Values estimated by a neural network for materials that may not exist.

* face-centered cubic Rh (111)/hexagonal Ru (10-10): ML-r²SCAN+rVV10 work function of Rh minus that of Ru 0.4 eV
* Fm-3m Ca(100) on Pm-3m Sr3SnO(100), fit 3: ML-r²SCAN+rVV10 work function of Ca minus that of Sr3SnO -0.4 eV
* B2 PrHg (110)/Cu3Au-type VIr3 (110): ML-r²SCAN+rVV10 work function of PrHg minus that of VIr3 -1.4 eV
* cubic AuZn (111)/hexagonal Ho (0001): ML-r²SCAN+rVV10 work function of AuZn minus that of Ho 1.3 eV
* Pnnm NiSb2(010) on P63/mmc Lu(10-11): ML-r²SCAN+rVV10 work function of NiSb2 minus that of Lu 1.3 eV
* rhombohedral Y2C (0001)/tetragonal Nb3Si2 (100): ML-r²SCAN+rVV10 work function of Y2C minus that of Nb3Si2 0.4 eV
* hexagonal Mg (0001)/cubic TaN (100), fit 2: ML-r²SCAN+rVV10 work function of Mg minus that of TaN 0.8 eV
* trigonal NiTe2 (0001)/orthorhombic PtSi (011): ML-r²SCAN+rVV10 work function of NiTe2 minus that of PtSi -0.4 eV
* body-centered cubic Li (110)/hexagonal Mg (10-10), fit 4: ML-r²SCAN+rVV10 work function of Li minus that of Mg -0.4 eV
* cubic LaNi2 (111)/cubic Fe (110): ML-r²SCAN+rVV10 work function of LaNi2 minus that of Fe -1.7 eV
* P21/m TaSe3(001) on P63/mcm Zr5Al3C(10-10): ML-r²SCAN+rVV10 work function of TaSe3 minus that of Zr5Al3C 0.9 eV
* 3C-Ag (111)/cubic TaC (100): ML-r²SCAN+rVV10 work function of Ag minus that of TaC 0.9 eV